In place of calculations or measurements, all entries below give a machine-learned model's estimate of what the named method would yield. Some random noise has been added.

We report the ML-estimated r²SCAN+rVV10 film-substrate work of separation (including relaxation, with the impurity remaining on the surface where it is more stable) for tin dioxide (110) (rutile structure) covered first with hydrogen at 1.09 monolayer coverage and then with silver(001) (remark: this method failed a lab check: a work of adhesion's change between two substrates) as about 0.4 J/m2.
For rhodium(001) on iridium oxide (100) (rutile structure) with 4.7 atoms/nm² of carbon trapped beneath the film (remark: this method has passed no lab check, and failed one on pairs that react), the relaxed separation work (lower of the values for leaving the impurity on the film or on the substrate) expected from ML-estimated r²SCAN+rVV10 is 2.42 J/m2.
Estimated interfacial work of separation for Ta-terminated tantalum nitride (0001) (ε-TaN structure) coated with nickel(111), with sulfur impurities at 2.9e14 cm⁻² at the boundary (remark: not checked against measurements) (ML-estimated DFT (r2SCAN)): 3.8 J/m2.
Modelling the tin(100)/vanadium carbide (001) (rock salt structure) boundary decorated with chlorine at a dose of 3.9e14 cm^-2 (remark: this method has passed no lab check, and failed one on pairs that react) with ML-estimated r²SCAN+rVV10, one finds that the relaxed work of separation (cost per unit area of detaching the film, with the impurity on the more favourable face) is about 0.7 J/m2.
For the copper(111)-on-alumina(11-20) (corundum structure) interface carrying aluminum at 1/2 monolayer coverage (remark: this method failed a lab check: a work of adhesion's change between two substrates), the impurity-modified work of separation at the ML-estimated r²SCAN+rVV10 level of theory is 1.5 J/m2.
Modelling a film of gold(111) on ruthenium dioxide (110) (rutile structure) with 6.8e14 chlorine atoms per square centimetre at the interface (remark: not checked against measurements) with ML-estimated DFT (r2SCAN), one finds that the relaxed work of separation (impurity left on the energetically preferred surface) is about 0.4 J/m2.
Entry for lanthanum oxyorthosilicate (-101) (X1 oxyorthosilicate structure) coated with rhodium(001), with sulfur at a coverage of 0.15 ML at the boundary (remark: this method failed a lab check: a work of adhesion's change between two substrates): ML-estimated r²SCAN+rVV10 relaxed separation energy per unit area = 1.0 J/m2.
